Estimates from a network trained on simulations for real and hypothetical materials (not calculations)

- ZrNi4As4 [Pm]: ML-r²SCAN+rVV10 net magnetic moment 0.000 μB/atom